# Values estimated by a neural network (not first-principles results)

| Crystal | Symmetry | Method | Remark | Result |
|---|---|---|---|---|
| Cd(0001) on BaO-ended BaSnO3(001) (cubic perovskite structure) | - | ML-r²SCAN+rVV10 | this method failed a lab check | separation work 0.59 J m⁻² |
| hexagonal Ra₃Ta₆Si₄O₂₆ | P-62m, no. 189 | ML-HSE | - | electronic part of the relative permittivity (ε_el) 3.66 |
| amorphous hafnium oxide with a MoIn metal gate, with 7 interfacial O atoms per nm² | - | ML-r²SCAN | a learned potential made the glass | work of separation W_sep without relaxation 2.38 J m⁻² |
| tantalum containing dissolved iron at 450 kelvin | - | ML-r²SCAN | - | free energy change per solute atom on segregation from the bulk to grain boundaries -0.92 eV |